Rough figures, taken from calculations and perturbed at random.

Method: approximate r2SCAN meta-GGA; property: transition level ε(+1/0) measured from the VBM; structure: C on B's site next to a vacancy of N in BN (F-43m) (remark: C_B–v_N can rearrange into a lower defect); value: 3.19 eV.
The VBO (GaN relative to In0.1875Ga0.8125N) obtained with approximate HSE06 + spin-orbit coupling for GaN/In0.1875Ga0.8125N on GaN(0001) (remark: this method failed a lab check: barrier for holes) is -0.3 eV.
The short answer is that the approximate r2SCAN meta-GGA E_seg per defect for a Σ3(111) grain boundary in Mo with O in hole 3, in a 2-fold cell is -1.71 eV.
We report the approximate HSE06 hybrid DFT transition level ε(0/−2) measured down from the CBM for a pair made of an Al substitutional on Zr and a Sc substitutional on Hf in HZO (HfZrO4) (Pc, No. 7, an ordered alloy) (remark: the host may rearrange around Al_Zr–Sc_Hf(0); Al_Zr–Sc_Hf can rearrange into a lower defect) as 3.82 eV.
Modelling vacancy-mediated C diffusion on the Ge sublattice in diamond-cubic germanium (net charge 0) (remark: The final single points moved r2SCAN's barrier by -0.16 eV, so it depends on the k-points, or on which electronic state a run finds; At the lowest form or the saddle a carrier is only weakly bound, and spreads over much of the supercell) with approximate r2SCAN meta-GGA, one finds that the max. E_TS over solute jumps is 2.83 eV.
In approximate r2SCAN meta-GGA, the free energy change per solute atom on segregation from the bulk to grain boundaries associated with the Y impurity in Au at T = 900 K is about -0.39 eV.
Approximate r2SCAN meta-GGA puts the E_m (3D, upper bound) for W migration by the interstitial mechanism in YOF (R-3m, rhombohedral, charge +2) (remark: In r2SCAN the search met a form with two or more host atoms on other elements' sites, 3.1 eV under the path's top) at about 6.2 eV.
The approximate HSE06 hybrid DFT data give the transition level ε(+1/0) measured down from the CBM for N on O's site next to Sc on Hf's site in HfZrO4 (Pc, an ordered alloy) as about 3.6 eV.
Evaluating the transition level ε(0/−1) measured from the VBM for a pair made of an Au substitutional and a C substitutional in c-silicon with approximate HSE06 hybrid DFT gives 0.5 eV.
